Surrogate-model predictions

ML-HSE06 run on β-silicon nitride, complex of a vanadium interstitial and an I-on-N substitution finished: pair binding energy ((I_N–vanadium_i) (q = 0) formed from I_N (q = 0) + vanadium_i (q = 0), > 0 is attractive) = 1.22 eV